Rough figures, taken from calculations and perturbed at random

{"formula": "baddeleyite-type hafnium oxide", "case": "substitutional Y impurity at the Hf site next to a substitutional Si impurity at the Hf site", "xc": "approximate HSE06", "remark": "the host may rearrange around Si_Hf–Y_Hf(+1)", "binding energy of the complex for Si_{Hf}^+ + Y_{Hf}^0 ⇌ (Si_{Hf}–Y_{Hf})^+ (energy cost of separating the pair) [eV]": 0.74}